Task: estimate the ML-r²SCAN and HSE06 result for BaAg2HfF8 (No. 10).
Answer: high-frequency dielectric constant ε_∞ 2.41

Q: What does ML-r2SCAN give for BaTiZr3O9 (No. 188)?
A: The high-frequency dielectric constant ε_∞ is 4.41.

Q: What does ML-r2SCAN give for MgGe2O5 (No. 55)?
A: The ε_∞ (r2SCAN) is 3.53.

Task: estimate the ML-HSE06, on the structure from r²SCAN+U result for manganese selenogallate (MnGa2Se4) (No. 146).
Answer: high-frequency dielectric constant ε_∞ 6.20

Task: estimate the ML-r²SCAN and r²SCAN+rVV10 result for Rb3Y2OF8 (P63/mcm).
Answer: high-frequency dielectric constant ε_∞ 2.18

Q: What does ML-HSE06 give for MgAlSi10BO24 (No. 11)?
A: The high-frequency dielectric constant ε_∞ is 2.17.

Q: What does ML-HSE06 give for ordered Rb0.125Na0.875Co2F5 (No. 4)?
A: The high-frequency dielectric constant ε_∞ is 2.20.

Task: estimate the ML-r2SCAN result for K2TlCu3S12 (No. 19).
Answer: ε_∞ (r2SCAN) 5.94

Q: What does ML-r²SCAN and r²SCAN+rVV10 give for Ba2CdS5 (No. 62)?
A: The high-frequency dielectric constant ε_∞ is 5.17.

Q: What does ML-HSE06 give for ordered Hg0.2Cd0.8Te (No. 82)?
A: The high-frequency dielectric constant ε_∞ is 7.75.

Task: estimate the ML-HSE06 result for Rb2Pb2Ge2O7 (P-3m1).
Answer: high-frequency dielectric constant ε_∞ 3.32

Task: estimate the ML-r²SCAN+U and HSE06 result for Cu2CrSbO6 (I4/m).
Answer: high-frequency dielectric constant ε_∞ 4.89

Task: estimate the ML-HSE06 result for TeO(V2O7) (C2/m).
Answer: high-frequency dielectric constant ε_∞ 4.56

Task: estimate the ML-HSE06 result for K3NaDyF7 (P21).
Answer: high-frequency dielectric constant ε_∞ 1.91

Q: What does ML-r²SCAN and r²SCAN+rVV10 give for GeSeO (No. 58)?
A: The high-frequency dielectric constant ε_∞ is 4.74.

Q: What does ML-HSE06 give for Ni7(TeO3)6Cl2 (No. 148)?
A: The high-frequency dielectric constant ε_∞ is 3.83.

Q: What does ML-HSE06 give for KBiTi2O6 (No. 15)?
A: The high-frequency dielectric constant ε_∞ is 3.78.

Q: What does ML-r2SCAN give for CuPtIrS4 (No. 74)?
A: The ε_∞ (r2SCAN) is 14.3.

Task: estimate the ML-r²SCANh result for phosphoric anhydride (P2O5) (No. 5).
Answer: high-frequency dielectric constant ε_∞ 2.51

Task: estimate the ML-HSE06 result for BaIr2S4 (No. 227).
Answer: high-frequency dielectric constant ε_∞ 7.89

Task: estimate the ML-HSE06 result for PbMgCr2O8 (No. 164).
Answer: high-frequency dielectric constant ε_∞ 3.76

Q: What does ML-HSE06 give for Mg3Ge2N4 (No. 164)?
A: The high-frequency dielectric constant ε_∞ is 5.56.

Task: estimate the ML-r²SCAN and r²SCAN+rVV10 result for ordered Rb0.5K0.5SrBi (No. 99).
Answer: high-frequency dielectric constant ε_∞ 6.25

Task: estimate the ML-HSE06, on the structure from r²SCAN result for Ba3Lu4O9 (No. 146).
Answer: HSE06 electronic dielectric constant 3.78

Q: What does ML-HSE06 give for barium tungsten oxide (BaWO4) (No. 36)?
A: The high-frequency dielectric constant ε_∞ is 4.24.

Task: estimate the ML-r2SCAN result for ordered Ge5Hf2.5Ti0.5O16 (No. 3).
Answer: ε_∞ (r2SCAN) 3.86

Task: estimate the ML-HSE06 result for LaYO2(O2) (Cm).
Answer: high-frequency dielectric constant ε_∞ 3.72

Q: What does ML-HSE06 give for Be3Si3Ag10Se12S2 (No. 157)?
A: The high-frequency dielectric constant ε_∞ is 6.49.

Q: What does ML-r²SCAN and r²SCAN+rVV10 give for Tl2Zn2Ge2Se4S3 (C2/m)?
A: The high-frequency dielectric constant ε_∞ is 6.59.

Q: What does ML-r2SCAN give for KAlAs2O7 (No. 2)?
A: The ε_∞ (r2SCAN) is 2.80.

Q: What does ML-HSE06 give for BaAgGeTaO6 (No. 216)?
A: The high-frequency dielectric constant ε_∞ is 4.60.

Task: estimate the ML-HSE06 result for Ge2TeF8 (No. 2).
Answer: high-frequency dielectric constant ε_∞ 2.63